Rough figures, taken from calculations and perturbed at random.

The approximate DFT-HSE06 functional places the (0/-) thermodynamic transition level below the conduction band edge for interstitial N in wurtzite AlN (P63mc) at about 2.87 eV.
For the conduction-band offset (CdS minus BaSiF6) of P63mc CdS(11-20) on R-3m BaSiF6(10-10), approximate r²SCAN+rVV10 with HSE06 band edges yields -3.68 eV.
This section concerns the Mg_Sc–Al_Sc center in cubic Sc2O3 (remark: the host may rearrange around Al_Sc–Mg_Sc(+1); the host may rearrange around Al_Sc–Mg_Sc(+2)), whose (2+/+) thermodynamic transition level below the conduction band edge in approximate DFT-HSE06 is 5.36 eV.
With approximate DFT-r2SCAN, the metastable (+/0) thermodynamic transition level above the valence band edge for P on Si's site next to interstitial H in Si2N2O (Cmc21) is 1.5 eV.
Note that the approximate DFT-r2SCAN change in the band discontinuities ΔEv and ΔEc (AlN minus GaN) for interfacial Sc occupying Al or Ga lattice sites in the AlN/GaN(0001) heterostructure (2.85 x 10^14 cm^-2) is about 0.0 eV.
Modelling Tc in Mo at 400 K with approximate DFT-r2SCAN, one finds that the E_seg,min is about -0.6 eV.
System: antimony replacing silicon at site 4, surrounded by 5 Ti, 1 Ge and 1 Si, in an amorphous Ti0.50(Si,Ge)0.50 film contacting Si0.5Ge0.5 (sample 3); functional: approximate HSE06 (VASP, unrelaxed, k points: 2, spin orbit: False); segregation energy ΔE_seg vs. bulk: about -1.33 eV.
The predicted migration energy barrier Em parallel to the (0 0 1) plane for Mg_i migration in AlN (P63mc, wurtzite, doubly positive), using approximate DFT-r2SCAN, is about 1.67 eV.
